Predictions of a model fitted to DFT for materials that may not exist (not simulated directly):

crystal, symmetry, case, functional, remark, result
Mg2CdZnSe4, I-42m, Li on Cd's site, ML-r2SCAN+rVV10 with HSE06 band edges, further charges may be stable, (0/1-) acceptor level above the valence band 0.63 eV
Ru solute in Au at 800 K, -, -, ML-r2SCAN, -, free energy of solute segregation to grain boundaries -0.11 eV
NaSbO3/CaSnO3 on AgNbO3(001), -, -, an ML model of a dielectric-dependent hybrid + SOC, this method failed a lab check, conduction band lineup (CaSnO3 measured from NaSbO3) 1.82 eV
interface of Si0.375Ge0.625 with Si0.3125C0.6875 grown on Si0.5625Ge0.4375(001), -, -, ML-HSE06 + SOC, this method failed a lab check, valence band lineup (Si0.375Ge0.625 measured from Si0.3125C0.6875) 0.87 eV
SrO(001) (rock salt structure)–Os(0001) interface, -, -, ML-r2SCAN+rVV10, this method failed a lab check, work of separation 0.96 J m⁻²
pyrochlore Tm2Mn2O7, -, -, ML-r2SCAN, -, bulk modulus B_0 221 GPa
interface of β-Al0.75Ga1.25O3 with β-AlGaO3 grown on β-In0.25Ga1.75O3(010), -, -, an ML model of a dielectric-dependent hybrid + SOC, this method failed a lab check, valence band lineup (β-Al0.75Ga1.25O3 measured from β-AlGaO3) 0.03 eV
MgLu5B8, Cc, -, ML-r2SCAN, -, electron-phonon resistivity at 300 K 46.4 μΩ·cm
titanium orthosilicate, I-4m2, (100) facet, ML-r2SCAN, -, ionization energy 7.69 eV
Cu2MgSiTe3S, Amm2, -, "ML-HSE06 with spin-orbit coupling where it matters, averaged at 300 K, over all directions", -, average hole effective mass (HSE06) 0.45 m₀
Cd4Si10O23F2, C2, -, ML-r2SCAN, without LO-TO splitting, highest-frequency Γ mode without LO–TO splitting 1207 cm-1
Ta2AsSe, R-3m, -, ML-r2SCAN, -, shear modulus μ 54 GPa
Fm-3m NaCl(100) on a P-3m1 CaMg2Bi2(10-11) substrate, -, -, ML-r2SCAN+rVV10, this method failed a lab check, work of separation 0.36 J m⁻²
GaP(100) covered by Ti3Cu4, -, -, ML-r2SCAN with HSE06 band edges, this method failed a lab check, n-type SBH 1.07 eV
ZnBe4PoTe4, R3m, hydrogen interstitial, "an ML model of the study of a defect (r2SCAN, against HSE06's band edges)", further charges may be stable, mid-gap defect formation energy in the most favourable chemical-potential limit 1.33 eV
LaMg5Zn6Si2Ru2, Cm, (30-1) facet, ML-r2SCAN, -, work function Φ 3.78 eV